crystal, space group, functional, modulus of rigidity [GPa]
Be2C3Hf2, "R-3m, #166", ML-r2SCAN, 207